Machine-learning estimates, not calculations

* Ni(111) on IrO2(100) (rutile structure): surrogate r²SCAN+rVV10 (remark: this method has passed no lab check, and failed one on pairs that react) reversible work per unit area to separate the interface into two free surfaces 3.1 J m⁻²
* Pnma CaH2(001) on P-3m1 CaZn2P2(0001): surrogate r²SCAN+rVV10 work per unit area to separate the interface into two free surfaces 1 J m⁻²
* R32 trinickel diselenide (10-11) grown on R-3m copper gallium oxide (01-12): surrogate r²SCAN+rVV10 (remark: this method failed a lab check: work of separation) work per unit area to separate the interface into two free surfaces 0.8 J m⁻²
* magnesium (0001)/Zr-ended zirconium tin carbide (0001) interface: surrogate r²SCAN+rVV10 (remark: this method has passed no lab check, and failed one on pairs that react) reversible work per unit area to separate the interface into two free surfaces 2.4 J m⁻²